Estimated by a model fitted to DFT

{"compound": "low quartz (SiO₂)", "system": "interstitial K paired with F replacing O", "method": "ML-estimated HSE06", "binding energy (positive if they attract) (between neutral defects) [eV]": 4.34}
{"compound": "ZnO", "system": "Mo replacing Zn paired with Mg replacing Zn", "method": "ML-HSE06", "binding energy (positive if they attract) (Mg_Zn(0) + Mo_Zn(+1) → Mg_Zn–Mo_Zn(+1)) [eV]": 0.01}
{"compound": "2H-MoS₂", "system": "Ti replacing Mo paired with Ta replacing Mo", "method": "ML-estimated HSE06", "binding energy (positive if they attract) (between neutral defects) [eV]": -0.04}
{"compound": "2H-WS₂", "space_group": "P6₃/mmc", "system": "Ti replacing W paired with K replacing W", "method": "ML-HSE06", "remark": "shallow levels aren't counted", "transition level above valence band (+1/0) [eV]": 0.03}
{"compound": "wurtzite AlN", "space_group": "P63mc", "system": "Mn on Al's site next to Sc on Al's site", "method": "surrogate HSE06", "binding energy (positive if they attract) (Mn_Al(+1) + Sc_Al(0) → Mn_Al–Sc_Al(+1)) [eV]": 0.1}
{"compound": "3C-SiC", "system": "interstitial Cr paired with B replacing C", "method": "ML-predicted HSE06", "remark": "shallow levels aren't counted", "transition level below conduction band (+3/+2) [eV]": 1.96}
{"compound": "α-Al2O3", "space_group": "R-3c", "system": "Mg on Al's site next to interstitial F", "method": "ML-estimated HSE06", "binding energy (positive if they attract) (between neutral defects) [eV]": 1.11}
{"compound": "MgO", "system": "interstitial Fe paired with As replacing Mg", "method": "ML-estimated HSE06", "binding energy (positive if they attract) (As_Mg(+1) + Fe_i(+1) → As_Mg–Fe_i(+2)) [eV]": 0.22}
{"compound": "HfO2", "space_group": "Pca21", "system": "Lu on Hf's site next to interstitial Co", "method": "ML-predicted HSE06", "binding energy (positive if they attract) (Fermi level at the host's own trapped hole's level) [eV]": 0.35}
{"compound": "BN", "space_group": "F4̄3m", "system": "interstitial Cl paired with Se replacing N", "method": "ML-predicted HSE06", "remark": "shallow levels aren't counted", "transition level above valence band (+2/+1) [eV]": 2.67}
{"compound": "InP", "system": "P monovacancy paired with Ga replacing P", "method": "estimated HSE06", "remark": "shallow levels aren't counted", "transition level above valence band (0/-1) [eV]": 0.91}
{"compound": "monoclinic ZrO2", "space_group": "P21/c", "system": "Y on Zr's site next to a vacancy of Zr", "method": "ML-predicted HSE06", "binding energy (positive if they attract) (Y_Zr(-1) + v_Zr(-2) → Y_Zr–v_Zr(-3)) [eV]": 0.07}
{"compound": "GaN", "system": "native Ga interstitial paired with Zr replacing Ga", "method": "estimated HSE06", "binding energy (positive if they attract) (between neutral defects) [eV]": 0.74}
{"compound": "orthorhombic Si₂N₂O", "space_group": "Cmc2₁", "system": "P interstitial migration, net charge +5", "method": "ML-predicted r²SCAN", "migration barrier [eV]": 2.21}
{"compound": "HfSiO₄", "space_group": "I4₁/amd", "system": "Sb replacing Si paired with Mg replacing Si", "method": "ML-estimated HSE06", "remark": "shallow levels aren't counted", "transition level above valence band (+1/0) [eV]": 1.29}
{"compound": "zinc-blende SiGe", "space_group": "F-43m", "system": "interstitial H next to interstitial Ni, an ordered alloy", "method": "estimated HSE06", "remark": "shallow levels aren't counted", "transition level below conduction band (+1/0) [eV]": 0.67}
{"compound": "cuprite Cu₂O", "space_group": "Pn3̄m", "system": "Sb interstitial migration, triply positive", "method": "ML-estimated r²SCAN", "migration barrier [eV]": 0.84}
{"compound": "rhombohedral TaLiO₃", "space_group": "R3c", "system": "Si interstitial migration, net charge 0", "method": "estimated HSE06", "migration barrier [eV]": 0.98}
{"compound": "CaF2", "space_group": "Fm-3m", "system": "Sn migration by the vacancy mechanism, fluorite-type, on Ca's site, paired with a vacancy of Ca, charge 0", "method": "surrogate r²SCAN", "migration barrier [eV]": 2.49}
{"compound": "bixbyite In₂O₃", "space_group": "Ia3̄", "system": "interstitial Cu paired with Cu replacing In", "method": "surrogate HSE06", "binding energy (positive if they attract) (between neutral defects) [eV]": 3.47}
{"compound": "beta-Si3N4", "space_group": "P63/m", "system": "Al on Si's site next to Al on Si's site", "method": "ML-HSE06", "remark": "shallow levels aren't counted", "transition level above valence band (0/-1) [eV]": 0.67}
{"compound": "tetragonal SrTiO3", "space_group": "I4/mcm", "system": "Re on Sr's site next to interstitial C", "method": "ML-HSE06", "binding energy (positive if they attract) (Re_Sr(+2) + C_i(+4) → Re_Sr–C_i(+6)) [eV]": 0.5}
{"compound": "YF3", "space_group": "Pnma", "system": "Ta migration by the interstitial mechanism, orthorhombic, charge +3", "method": "estimated r²SCAN", "migration barrier [eV]": 1.91}
{"compound": "Al", "space_group": "Fm-3m", "system": "Br migration by the vacancy mechanism, fcc, on Al's site, paired with a vacancy of Al", "method": "estimated r²SCAN", "migration barrier [eV]": 1.16}
{"compound": "hexagonal La₂O₃", "system": "interstitial Co paired with C replacing O", "method": "estimated HSE06", "binding energy (positive if they attract) (C_O(-2) + Co_i(0) → C_O–Co_i(-2)) [eV]": 0.64}
{"compound": "GaAs", "system": "interstitial N paired with O replacing As", "method": "surrogate HSE06", "binding energy (positive if they attract) (O_As(+1) + N_i(0) → O_As–N_i(+1)) [eV]": 1.06}
{"compound": "Ge", "system": "In at a substitutional site paired with Ba at a substitutional site", "method": "ML-predicted HSE06", "binding energy (positive if they attract) (Ba_Ge(+2) + In_Ge(-1) → Ba_Ge–In_Ge(+1)) [eV]": 1.16}
{"compound": "anatase (TiO₂)", "system": "Hf replacing Ti paired with Cu replacing Ti", "method": "ML-HSE06", "remark": "shallow levels aren't counted", "transition level above valence band (-2/-3) [eV]": 1.92}
{"compound": "AlAs", "system": "I interstitial migration, singly negative", "method": "ML-predicted r²SCAN", "migration barrier [eV]": 1.22}
{"compound": "β-Ga₂O₃", "space_group": "C2/m", "system": "vacancy-mediated Re diffusion on the Ga sublattice, doubly negative", "method": "ML-r²SCAN", "migration barrier [eV]": 2.83}
{"compound": "ordered Hf₀.₅Zr₀.₅O₂", "space_group": "Pc", "system": "native O interstitial paired with interstitial N, alloy with ordered site occupancy", "method": "estimated HSE06", "binding energy (positive if they attract) (Fermi level at the host's own trapped hole's level) [eV]": -1.1}
{"compound": "rutile SnO₂", "space_group": "P4₂/mnm", "system": "Ta interstitial migration, doubly positive", "method": "ML-predicted HSE06", "migration barrier [eV]": 1.56}